Please note that all values here are machine-learned estimates of the indicated method's results, not actual calculations or measurements. Some random noise has been added.

With exchange and correlation described by ML-predicted r²SCAN, the dopant segregation energy for interstitial Fe at the Au/Ge(111) interface (remark: an idealized interface) is -1.6 eV.
ML-predicted r²SCAN predicts the segregation energy for Zn occupying one Si site at the interface of Si(001) with an overlayer of Zn (remark: an idealized interface) to be -2.0 eV.
In the ML-predicted r²SCAN description of an extra Ta atom between lattice sites at the plane of contact between K and Si(111) (remark: an idealized interface), the minimum segregation energy (interface minus semiconductor interior, at the most favourable site) is -1.49 eV.
For the Lu5Si3/Si(001) heterointerface hosting an interstitial H atom (remark: an idealized interface), the ML-predicted r²SCAN dopant segregation energy (positive if the dopant prefers the semiconductor interior to every interface site) is -0.8 eV.
The short answer is that the ML-predicted r²SCAN best-site segregation energy (interface minus semiconductor interior) for an interface between Ta (bcc) and Si(001) containing one Ta atom in an interstitial position (remark: an idealized interface) is -2.8 eV.
The minimum segregation energy (interface minus semiconductor interior, at the most favourable site) for the S interstitial at the interface that SiGe(001) forms with a-HfO1.22N0.52 (remark: an idealized interface; a learned potential made the glass), according to ML-predicted r²SCAN, is -1.6 eV.
According to ML-predicted r²SCAN, the dopant segregation energy for the Pd/SiGe(001) heterointerface hosting a substitutional Al atom (remark: an idealized interface) equals -1.16 eV.
According to ML-predicted r²SCAN, the bulk-to-interface segregation energy for a single W interstitial in the interfacial region of Al/Ge(001) (remark: an idealized interface) equals about -4.19 eV.
The segregation energy per dopant atom obtained with ML-predicted r²SCAN for a single N atom replacing Ge at the Re/Ge(110) interface (remark: an idealized interface) is -3.32 eV.
For a system consisting of a single Pt interstitial at the boundary between Si(111) and a film of Zr5Si3 (remark: an idealized interface), the ML-predicted r²SCAN dopant segregation energy (best interface site relative to the semiconductor interior, negative if the interface is preferred) is -2.2 eV.
The ML-predicted r²SCAN energy of segregation (dopant at the optimal interface site minus dopant in the semiconductor) for an extra Co atom between lattice sites at the interface of Au2Ga on Ge(001) (remark: an idealized interface) is -1.76 eV.
[ML-predicted r²SCAN] The segregation energy (minimum dopant energy over interface sites minus its energy within the semiconductor) for substitutional C on the Si site at the junction of a-Sc0.6La0.4O1.5 and Si(001) (remark: an idealized interface; a learned potential made the glass) is -0.74 eV.
With the ML-predicted r²SCAN functional, the interfacial segregation energy for an extra vanadium atom between lattice sites at the junction of PtSi (MnP type) and Ge(110) (remark: an idealized interface) works out to -2.6 eV.
For Na at an interstitial site at the boundary between Si(001) and a film of a-Y0.8Sr0.2O1.4 (remark: an idealized interface; a learned potential made the glass), the ML-predicted r²SCAN segregation energy is -2.9 eV.
